Within ML-DD-RSH-CAM, Sn$_{Bi}$ in Pd$_{3}$Bi$_{2}$O$_{9}$ [P6$_{3}$/m] (remark: further charges may be stable) is found to have a (0/+1) donor level above the valence band of 1.4 eV.